Estimates for ideal, clean interfaces

{"formula": "half-Heusler TmNiSb (100) grown on cubic KCl (100)", "xc": "ML-predicted r2SCAN+rVV10", "work of separation per unit area [J/m²]": 0.73}
{"formula": "Rh (001) on top of Co-terminated CoSi (111)", "xc": "ML-predicted r2SCAN+rVV10", "remark": "this method has passed no lab check, and failed one on pairs that react", "interface separation energy [J/m²]": 4.6}
{"formula": "orthorhombic YSi (001) grown on hexagonal NbAu2 (11-20)", "xc": "ML-predicted r2SCAN+rVV10", "work of separation per unit area [J/m²]": 2.86}
{"formula": "rutile RuO2 (110) grown on cubic BaTe (100)", "xc": "ML-predicted r2SCAN+rVV10", "remark": "this method failed a lab check: work of separation", "work of separation per unit area [J/m²]": 1.19}